Compound & Space group & System & Functional & Ionization potential [eV] \\
\hline
CoSF & P2/m & (001) slab, from the bulk band edges & ML-HSE06 & 6.7 \\